Surrogate-model predictions

formula  functional  remark  ideal work of separation [J/m^2]
Fm-3m PtSn2(110) on P42/mnm MgF2(110)  surrogate r²SCAN+rVV10  this method failed a lab check: work of separation  0.31
Pnma Co₂Si(101)/P4/mmm PdHg(110) interface  surrogate r²SCAN+rVV10  -  3.11
Cmc2₁ WP₂(021)/6H SiC(101̄0) interface  surrogate r²SCAN+rVV10  this method failed a lab check: work of separation  3.02
P2₁/c Ba₃P₁₄(010)/R3̄m RbLaS₂(101̄1) interface  surrogate r²SCAN+rVV10  -  0.44
Fm3̄m Mg₂Sn(111)/Fddd RuAl₂(001) interface  surrogate r²SCAN+rVV10  -  1.56
I4/mmm WSi₂(110)/F4̄3m GaAs(110) interface  surrogate r²SCAN+rVV10  this method failed a lab check: work of separation  1.54
Pm-3m RuAl(100) on P41212 Ti5Si4(101)  surrogate r²SCAN+rVV10  -  6.08
P6₃/mmc Lu(0001)/Pm3̄m MgPd(111) interface  surrogate r²SCAN+rVV10  -  3.44
Pnma PtGe(011)/I4̄ ZnGa₂Se₄(100) interface  surrogate r²SCAN+rVV10  this method failed a lab check: work of separation  0.57
TiN(001)/LaInO₃(010) interface  surrogate r²SCAN+rVV10  this method failed a lab check: a work of adhesion's change between two substrates  2.54
Cmcm BaZnOS(001) on R-3m Th3N4(0001)  surrogate r²SCAN+rVV10  -  0.74
Fm-3m NaF(100) on R-3m KLaO2(10-14)  surrogate r²SCAN+rVV10  -  0.41
Fm3̄m LaSe(100)/F4̄3m InP(110) interface  surrogate r²SCAN+rVV10  this method failed a lab check: work of separation  1.16
F4̄3m AlP(100)/Fm3̄m Ba₂MgWO₆(100) interface  surrogate r²SCAN+rVV10  -  1.92
I4₁/amd Mo₂N(001)/Pm3̄m Ti₃AlC(100) interface  surrogate r²SCAN+rVV10  -  5.09
Fm3̄m PbF₂(110)/I4̄2d CdGeAs₂(110) interface  surrogate r²SCAN+rVV10  -  0.66
I4/mmm Hf₃Te₂(001)/Pm3̄m RuAl(111) interface  surrogate r²SCAN+rVV10  -  1.95
R-3 Pd20Te7(01-12) on Fm-3m Rh(110)  surrogate r²SCAN+rVV10  -  3.3
P3̄1m Ta₂N(0001)/Fm3̄m HfB₁₂(111) interface  surrogate r²SCAN+rVV10  -  8.85
Pm3̄m ScRh₃(100)/Fm3̄m CaF₂(111) interface  surrogate r²SCAN+rVV10  this method failed a lab check: work of separation  0.69
Cmcm HfGe₂(021)/Cmcm Pd₃Te₂(010) interface  surrogate r²SCAN+rVV10  -  1.97
Fm3̄m Rh(111)/I4/mmm Hf₃Te₂(001) interface  surrogate r²SCAN+rVV10  -  1.56
P6̄m2 MoP(101̄0)/P3̄m1 Hf₂N₂S(011̄1) interface  surrogate r²SCAN+rVV10  this method failed a lab check: work of separation  1.04
Ce(111)/MoO₂(100) interface  surrogate r²SCAN+rVV10  this method has passed no lab check, and failed one on pairs that react  2.93
P4₁2₁2 MgAs₄(101)/Fm3̄m BaO(100) interface  surrogate r²SCAN+rVV10  -  0.73
Pm3̄m ThRh₃(110)/Pmmn TaNi₃(010) interface  surrogate r²SCAN+rVV10  -  4.95
Pm3̄m YB₆(110)/P6₃/mmc RhTe(101̄0) interface  surrogate r²SCAN+rVV10  -  1.78
Fm3̄m PtSn₂(110)/Pm3̄m TmTl(111) interface  surrogate r²SCAN+rVV10  -  2.02
P3̄m1 Tm₂O₂S(0001)/Cmc2₁ Si₂N₂O(010) interface  surrogate r²SCAN+rVV10  -  2.35
I4/mcm Ta₂Si(211)/Pm3̄m Ba₃SnO(111) interface  surrogate r²SCAN+rVV10  -  1.99
F4̄3m BeS(111)A/P3̄m1 MgBr₂(0001) interface  surrogate r²SCAN+rVV10  -  0.24
I4₁/amd GdVO₄(100)/Fm3̄m Rb₂PtCl₆(111) interface  surrogate r²SCAN+rVV10  -  0.5